Properties predicted by machine learning for known or invented materials:

According to ML-r2SCAN, a-(Sc2O3)0.35(MgO)0.559(Ta2O5)0.049(SiO2)0.042 (remark: a learned potential made the glass) has a formation energy of -3.2 eV/atom.
According to ML-r2SCAN, amorphous Si36La34Ti30 oxide (remark: a learned potential made the glass) has a formation energy of -3.3 eV/atom.
At the ML-r2SCAN level, a-La0.55Si0.36Al0.09ON0.45 (remark: a learned potential made the glass) shows a formation energy of -2.8 eV/atom.
According to ML-r2SCAN, amorphous Si42Sc35La23 oxynitride with 27% N (remark: a learned potential made the glass) has a formation energy of -2.8 eV/atom.